| formula | method | remark | rigid work of separation [J m⁻²] |
|---|---|---|---|
| film of crystalline Ru₃Pt on a-Al₂O₃ | ML-r2SCAN meta-GGA | a learned potential made the glass | 1.30 |
| film of largely disordered CrHf on a-ZrO₂ | ML-r2SCAN meta-GGA | a learned potential made the glass | 4.62 |
| film of CrPt on a-Al₂O₃ | ML-r2SCAN meta-GGA | a learned potential made the glass | 1.95 |
| film of Mo₃Tl on a-Al₂O₃, with 2 O/nm² at the interface | ML-r2SCAN meta-GGA | a learned potential made the glass | 1.43 |
| film of largely disordered NiTi on a-HfO₂ | ML-r2SCAN meta-GGA | a learned potential made the glass | 4.01 |
| film of OsW on a-SiO₂ | ML-r2SCAN meta-GGA | a learned potential made the glass | 1.45 |
| film of crystalline HfTaN₂ on a-Al₂O₃, with 4.5 O/nm² at the interface | ML-r2SCAN meta-GGA | a learned potential made the glass | 4.54 |
| crystalline Mo3TiC4 on amorphous ZrO2 with 2 O/nm² between them | ML-r2SCAN meta-GGA | a learned potential made the glass | 3.30 |